Estimates from a network trained on simulations for real and hypothetical materials (not first-principles results).

compound, functional, remark, result
"interface of In0.1875Al0.125Ga0.6875As0.875P0.125 with InxGa1−xAs (x = 0.1875), strained to AlAs0.875P0.125 (001)", ML-HSE06+SOC, this method failed a lab check, conduction band discontinuity ΔEc (positive if higher in In0.1875Ga0.8125As) -0.2 eV
"interface of ZnxCd1−xSe (x = 0.5625) with CdxMg1−xS (x = 0.3125), strained to InP (001)", ML-HSE06+SOC, this method failed a lab check, conduction band discontinuity ΔEc (positive if higher in Cd0.3125Mg0.6875S) 0.6 eV
"interface of ZnxCd1−xSe (x = 0.9375) with ZnS1−xSex (x = 0.875), strained to GaAs (001)", ML-HSE06+SOC, this method failed a lab check, conduction band discontinuity ΔEc (positive if higher in ZnS0.125Se0.875) 0.1 eV
"interface of InxGa1−xP (x = 0.9375) with Zn0.375Cd0.25Mg0.375Se, strained to InP (001)", ML-HSE06+SOC, this method failed a lab check, conduction band discontinuity ΔEc (positive if higher in Zn0.375Cd0.25Mg0.375Se) 0.3 eV
In0.125Ga0.875As/Al0.625Ga0.375As0.625Sb0.375 on GaAs(001), ML-HSE06+SOC, this method failed a lab check, conduction band discontinuity ΔEc (positive if higher in Al0.625Ga0.375As0.625Sb0.375) 0.4 eV
"interface of Al0.625Ga0.375As0.375P0.625 with GaAs1−xPx (x = 0.1875), strained to GaAs (001)", ML-HSE06+SOC, this method failed a lab check, conduction band discontinuity ΔEc (positive if higher in GaAs0.8125P0.1875) 0.1 eV
"interface of Al0.875Ga0.125As0.75P0.25 with GaAs1−xSbx (x = 0.25), strained to GaAs (001)", ML-HSE06+SOC, this method failed a lab check, conduction band discontinuity ΔEc (positive if higher in GaAs0.75Sb0.25) 0.0 eV
In0.4375Al0.5Ga0.0625Sb/AlSb on Al0.0625Ga0.9375Sb(001), ML-HSE06+SOC, this method failed a lab check, conduction band discontinuity ΔEc (positive if higher in AlSb) 0.1 eV
"interface of In0.25Al0.0625Ga0.6875Sb with In0.9375Ga0.0625As0.6875P0.3125, strained to GaSb (001)", ML-HSE06+SOC, this method failed a lab check, conduction band discontinuity ΔEc (positive if higher in In0.9375Ga0.0625As0.6875P0.3125) -0.7 eV
"interface of GaAs1−xSbx (x = 0.3125) with In0.75Ga0.25As0.625Sb0.375, strained to InP (001)", ML-HSE06+SOC, this method failed a lab check, conduction band discontinuity ΔEc (positive if higher in In0.75Ga0.25As0.625Sb0.375) -0.3 eV
"interface of InAs with AlxGa1−xSb (x = 0.9375), strained to InP0.125Sb0.875 (001)", ML-HSE06+SOC, this method failed a lab check, conduction band discontinuity ΔEc (positive if higher in Al0.9375Ga0.0625Sb) 1.4 eV
Si/Al0.6875Ga0.3125As on Ge(110), ML-HSE06+SOC, this method failed a lab check, conduction band discontinuity ΔEc (positive if higher in Al0.6875Ga0.3125As) 0.6 eV
"interface of InxGa1−xP (x = 0.3125) with ZnxCd1−xS (x = 0.375), strained to GaSb (001)", ML-HSE06+SOC, this method failed a lab check, conduction band discontinuity ΔEc (positive if higher in Zn0.375Cd0.625S) 0.0 eV
"interface of CdTe with Hg0.375Cd0.625Se0.5625Te0.4375, strained to Zn0.125Cd0.875Te (001)", ML-HSE06+SOC, this method failed a lab check, conduction band discontinuity ΔEc (positive if higher in Hg0.375Cd0.625Se0.5625Te0.4375) -0.8 eV
"interface of AlAs1−xSbx (x = 0.5) with InP, strained to InP0.9375Sb0.0625 (001)", ML-HSE06+SOC, this method failed a lab check, conduction band discontinuity ΔEc (positive if higher in InP) -0.6 eV
"interface of AlxGa1−xSb (x = 0.125) with AlxGa1−xSb (x = 0.1875), strained to InP (001)", ML-HSE06+SOC, this method failed a lab check, conduction band discontinuity ΔEc (positive if higher in Al0.1875Ga0.8125Sb) 0.0 eV
"interface of In0.3125Al0.3125Ga0.375As0.25Sb0.75 with CdxMg1−xS (x = 0.625), strained to GaAs (001)", ML-HSE06+SOC, this method failed a lab check, conduction band discontinuity ΔEc (positive if higher in Cd0.625Mg0.375S) -0.3 eV
In0.3125Al0.6875P/In0.125Al0.3125Ga0.5625As0.6875P0.3125 on GaAs(001), ML-HSE06+SOC, this method failed a lab check, conduction band discontinuity ΔEc (positive if higher in In0.125Al0.3125Ga0.5625As0.6875P0.3125) 0.3 eV
"interface of In0.0625Al0.0625Ga0.875P with GaAs1−xPx (x = 0.375), strained to GaP0.9375Sb0.0625 (001)", ML-HSE06+SOC, this method failed a lab check, conduction band discontinuity ΔEc (positive if higher in GaAs0.625P0.375) 0.1 eV
"interface of Al0.9375Ga0.0625As0.375P0.625 with AlP, strained to GaAs0.125P0.875 (001)", ML-HSE06+SOC, this method failed a lab check, conduction band discontinuity ΔEc (positive if higher in AlP) -0.1 eV
"interface of GaAs with In0.9375Al0.0625As0.4375P0.5625, strained to GaAs (110)", ML-HSE06+SOC, this method failed a lab check, conduction band discontinuity ΔEc (positive if higher in In0.9375Al0.0625As0.4375P0.5625) -0.2 eV
"interface of InxGa1−xSb (x = 0.125) with In0.8125Al0.0625Ga0.125As, strained to GaSb (001)", ML-HSE06+SOC, this method failed a lab check, conduction band discontinuity ΔEc (positive if higher in In0.8125Al0.0625Ga0.125As) -0.7 eV
GaP0.375Sb0.625/Al0.5625Ga0.4375As0.1875P0.8125 on AlAs0.125P0.875(001), ML-HSE06+SOC, this method failed a lab check, conduction band discontinuity ΔEc (positive if higher in Al0.5625Ga0.4375As0.1875P0.8125) 0.0 eV
AlAs/In0.5Ga0.5As0.5625Sb0.4375 on In0.625Ga0.375Sb(001), ML-HSE06+SOC, this method failed a lab check, conduction band discontinuity ΔEc (positive if higher in In0.5Ga0.5As0.5625Sb0.4375) -0.4 eV
In0.5625Ga0.4375As/Zn0.625Mg0.375Se on In0.875Al0.125As(001), ML-HSE06+SOC, this method failed a lab check, conduction band discontinuity ΔEc (positive if higher in Zn0.625Mg0.375Se) 0.8 eV
Al0.25Ga0.75As/AlSb on InP(001), ML-HSE06+SOC, this method failed a lab check, conduction band discontinuity ΔEc (positive if higher in AlSb) 0.4 eV
"interface of GaAs with ZnxMg1−xSe (x = 0.8125), strained to GaP (001)", ML-HSE06+SOC, this method failed a lab check, conduction band discontinuity ΔEc (positive if higher in Zn0.8125Mg0.1875Se) -0.1 eV
"interface of Si1−xGex (x = 0.40625) with Si1−xSnx (x = 0.0625), strained to Si (001)", ML-HSE06+SOC, this method failed a lab check, conduction band discontinuity ΔEc (positive if higher in Si0.9375Sn0.0625) -0.2 eV
"interface of ZnxCd1−xSe (x = 0.25) with ZnxCd1−xSe (x = 0.625), strained to In0.25Al0.75As (001)", ML-HSE06+SOC, this method failed a lab check, conduction band discontinuity ΔEc (positive if higher in Zn0.625Cd0.375Se) 0.3 eV
AlP/In0.875Ga0.125As0.5625P0.4375 on ZnS(001), ML-HSE06+SOC, this method failed a lab check, conduction band discontinuity ΔEc (positive if higher in In0.875Ga0.125As0.5625P0.4375) -0.1 eV
AlP0.25Sb0.75/In0.75Al0.125Ga0.125As0.8125Sb0.1875 on GaAs0.0625Sb0.9375(001), ML-HSE06+SOC, this method failed a lab check, conduction band discontinuity ΔEc (positive if higher in In0.75Al0.125Ga0.125As0.8125Sb0.1875) -0.8 eV
"interface of ZnS1−xTex (x = 0.5625) with GaAs1−xPx (x = 0.6875), strained to Si0.59Ge0.41 (001)", ML-HSE06+SOC, this method failed a lab check, conduction band discontinuity ΔEc (positive if higher in GaAs0.3125P0.6875) -0.1 eV